Ba2MgWO6 in P21/c, O vacancy, in the growth that favours it most by ML-r2SCAN with HSE06 band edges (remark: further charges may be stable) => defect formation energy at mid-gap -1.1 eV
monoclinic Cu<sub>2</sub>In<sub>2</sub>Se<sub>3</sub>S in C2, H interstitial (H<sub>i</sub>), Δμ at the growth limit of lowest defect ΔH<sub>f</sub> by ML-r2SCAN with HSE06 band edges (remark: further charges may be stable) => defect formation energy at mid-gap 1.4 eV
Mg2GeSe4 in Pnma, Mn on Mg's site by an ML model of the study of a defect (r2SCAN, against HSE06's band edges, with one trapped carrier's self-interaction removed) (remark: further charges may be stable) => defect formation energy at mid-gap under the most favorable growth conditions -0.1 eV
K2HgZrI6 in R3, interstitial H by an ML model of the study of a defect (r2SCAN+rVV10, against HSE06's band edges) (remark: further charges may be stable) => defect formation energy at mid-gap under the most favorable growth conditions 1.5 eV